Estimated by a model fitted to DFT

Compound, Functional, Remark, Ideal work of separation [J/m²]
RbH (110) with a PbF2 (110) overlayer, surrogate r2SCAN+rVV10, -, 0.88
K2PdCl6 (111) with a FeNi (001) overlayer, surrogate r2SCAN+rVV10, this method failed a lab check: work of separation, 1.73
Cs2S (001) with a Ba2ZrO4 (001) overlayer, surrogate r2SCAN+rVV10, -, 0.35
ErMg (100) with a TiSe (10-10) overlayer, surrogate r2SCAN+rVV10, -, 2
Ge (110) with a Mo2GaC (0001) overlayer, surrogate r2SCAN+rVV10, this method failed a lab check: work of separation, 3.67
Ag2BaSnSe4 (001) with a CaTiO3 (001) overlayer, surrogate r2SCAN+rVV10, -, 0.41
PtGe (011) with a Mo2C (101) overlayer, surrogate r2SCAN+rVV10, -, 3.62
rhombohedral LaAlO3 (11-20) with a TiH2 (101) overlayer, surrogate r2SCAN+rVV10, this method failed a lab check: work of separation, 1.19
cubic ZrO2 (110) with a Ti3Se4 (10-10) overlayer, surrogate r2SCAN+rVV10, this method failed a lab check: work of separation, 1.78
XeF4 (10-2) with a Pt2Si (112) overlayer, surrogate r2SCAN+rVV10, this method failed a lab check: work of separation, 2.34
LaInO3 (110) with a GdScO3 (110) overlayer, surrogate r2SCAN+rVV10, -, 3.52
Pm-3m CoAl(110) on R-3m PtCoO2(01-12), surrogate r2SCAN+rVV10, -, 2.98
RuSb2 (110) with a Mo2GaC (10-10) overlayer, surrogate r2SCAN+rVV10, this method failed a lab check: work of separation, 1.3
KYS2 (10-14) with a K2O (110) overlayer, surrogate r2SCAN+rVV10, -, 0.81
LaGaO3 (010) covered by TiAl (101), surrogate r2SCAN+rVV10, this method failed a lab check: a work of adhesion's change between two substrates, 2.86
Im-3m Na(100) on I41md NbAs(101), surrogate r2SCAN+rVV10, -, 1.45
WSe2 (0001) with a Nb (110) overlayer, surrogate r2SCAN+rVV10, this method failed a lab check: work of separation, 1.3
BiOI (001) with a Mo2B (211) overlayer, surrogate r2SCAN+rVV10, this method failed a lab check: work of separation, 0.75
Cr3C (001) with a Ho (10-11) overlayer, surrogate r2SCAN+rVV10, -, 3.85
I4/mcm Cr5B3(112) on P63/mmc Hf(10-10), surrogate r2SCAN+rVV10, -, 4.96
P63/mmc GaSe(0001) on I-42d ZnCN2(110), surrogate r2SCAN+rVV10, -, 0.26
TiSb2 (110) with a Rh (100) overlayer, surrogate r2SCAN+rVV10, -, 3.91
LaOS (201) with a NbIr3 (110) overlayer, surrogate r2SCAN+rVV10, this method failed a lab check: work of separation, 2.31
cubic GaN (110) with a RhSi (110) overlayer, surrogate r2SCAN+rVV10, this method failed a lab check: work of separation, 2.87
LaGa2 (0001) with a Cu (111) overlayer, surrogate r2SCAN+rVV10, -, 2.94
TaB (101) covered by CuZn (110), surrogate r2SCAN+rVV10, "this method has passed no lab check, and failed one on pairs that react", 3.34
ScRh3 (111) with a Ru (0001) overlayer, surrogate r2SCAN+rVV10, -, 5.34
Pt3Te4 (0001) with an AcH2 (111) overlayer, surrogate r2SCAN+rVV10, -, 1.79
RbDyS2 (10-11) with a Rh (111) overlayer, surrogate r2SCAN+rVV10, this method failed a lab check: work of separation, 1.29
Pm-3n V3Si(100) on R-3m ScAlCO(01-12), surrogate r2SCAN+rVV10, this method failed a lab check: work of separation, 2.05
AuSn (10-11) with a HfC (100) overlayer, surrogate r2SCAN+rVV10, -, 1.64
Pna21 LiB3O5(100) on Pnma Sr3SiO(100), surrogate r2SCAN+rVV10, -, 1.15